| Formula | Space group | Method | Highest LO phonon frequency at Γ [1/cm] |
|---|---|---|---|
| C6H7ClN2O2 | P-1 | ML-r2SCAN+rVV10 | 3499 |
| TlBO3 | R-3c | ML-r2SCAN+U | 1362 |
| BaCa2Ti2SnO9 | P41 | ML-r2SCAN+U | 822 |
| Zn2In2NbN5 | C2 | ML-r2SCAN | 800 |
| AgTaF6 | R-3 | ML-r2SCAN | 704 |
| BeF2 | Pbca | ML-r2SCAN | 1038 |
| Sr(TaF6)2 | P-4m2 | ML-r2SCAN+rVV10 | 720 |
| Tl2Cr3O8 | Pc | ML-r2SCAN+U+rVV10 | 757 |
| Tl3CeU2Se6 | C2/m | ML-r2SCAN+rVV10 | 183 |
| lithium bisulfate | P21/c | ML-r2SCAN | 3212 |
| Sc8Se6SBr4Cl4O | C2/c | ML-r2SCAN | 518 |
| Y3LaO6 | R-3 | ML-r2SCAN | 616 |